Formula & Functional & Remark & Electron barrier from the first layer into the second layer [eV] \\
\hline
MgSe$_{0.75}$S$_{0.25}$/Ga$_{0.75}$Al$_{0.25}$As heterojunction (substrate: InAs(110)) & ML-HSE06+SOC & this method failed a lab check & -0.85 \\